Wherever a method is named below, the value is a machine-learned estimate of what it would give, not a calculation or measurement. Some random noise has been added.

Note on an interstitial Au atom with one Re atom in place of a host Al atom as its nearest neighbour in Al2O3 (C2/m) (remark: all defects neutral): pair binding energy with surrogate HSE06 is 0.1 eV.
For a system consisting of one Ta atom in an interstitial position sitting between the Bi film and the Si(001) surface (remark: an idealized interface), the surrogate r2SCAN interfacial segregation energy is about -0.7 eV.
The short answer is that the surrogate r2SCAN+rVV10 relaxed film-substrate work of separation for the Au(001)/NaCl(001) (rock salt structure) stack with a sheet density of 6.5e14 C atoms per cm² between the layers (remark: this method failed a lab check: a work of adhesion's change between two substrates) is about 0.5 J/m2.
Q: What is the surrogate r2SCAN+rVV10 work of separation for an overlayer of Cu(111) on Ta-ended ε-Fe2N-type Ta2N(0001) with Si at a dose of 4.1e14 cm^-2 at the buried interface (remark: this method has passed no lab check, and failed one on pairs that react)? A: 3.3 J/m².
Applied to the first-neighbour pair formed by the Al_i defect and F occupying one S site in zinc-blende ZnS, surrogate HSE06 gives the pair binding strength (energy by which the neutral pair lies below its separate neutral constituents) as 2.49 eV.
As for the Bi-on-N substitution in the first coordination shell of one La atom in place of a host Si atom in β-Si3N4, the binding energy (separated minus paired, all defects neutral) with surrogate HSE06 comes out at 4.41 eV.
The surrogate HSE06 prediction for the overall binding energy of the dopant-decorated vacancy SiSb2V in germanium (remark: all defects neutral) is 3.0 eV.
Entry for the nearest-neighbour configuration of a single B interstitial and one Ba atom in place of a host Ge atom in Ge (Fd-3m): surrogate HSE06 complex binding energy (sum of the two neutral formation energies minus that of the neutral pair) = about 2.89 eV.
The surrogate HSE06 defect-pair binding energy for interstitial Pd adjacent to the Co-on-Ti substitution in SrTiO3 (remark: all defects neutral) is about 3.46 eV.
The table lists the surrogate HSE06 defect binding energy (pair and separate parts all uncharged, positive means bound) for the Cl_i defect and the Al interstitial side by side in Ge (Fd-3m) as 0.6 eV.
Using surrogate HSE06, we find that the defect-defect binding energy for one Hf atom in place of a host Ge atom paired with Mg at a site normally held by Si at nearest-neighbour distance in SiGe, ordered as zinc blende (the real alloy is random) (remark: all defects neutral) is 1.60 eV.
According to surrogate HSE06, the association energy (energy released on pairing, with all species neutral) for a pair of adjacent defects in SiGe comprising Ba on the Si sublattice and vanadium on the Si sublattice equals 1.63 eV.
For reference, the surrogate r2SCAN bulk-to-interface segregation energy for O at an interstitial site at the boundary between Si(110) and a film of HfN (remark: an idealized interface) is -1.3 eV.
Within the surrogate r2SCAN approximation, the relaxed adhesion energy (work per area to split the interface, minimized over which surface keeps the impurity) for W(110)/HfN(110) (rock salt structure) with H at a dose of 4.6e14 cm^-2 between film and substrate (remark: not checked against measurements) takes the value 2.8 J/m².
